Estimated by a model fitted to DFT

formula, functional, remark, interfacial work of separation [J m⁻²]
sodium tetrafluoroaluminate (010) [Cmcm]/cesium bromide (110) [Pm-3m] junction, estimated r2SCAN+rVV10, -, 0.3
tantalum nitride (10-11) [P-6m2]/tantalum dioxide (100) [P4_2/mnm] junction, estimated r2SCAN+rVV10, -, 2.7
Ta6S(10-1) [C2/c]/copper(I) iodide (110) [F-43m] junction, estimated r2SCAN+rVV10, this method failed a lab check: work of separation, 1.59
YCu5(11-21) [P6/mmm]/dysprosium(10-10) [P6_3/mmc] junction, estimated r2SCAN+rVV10, -, 2.77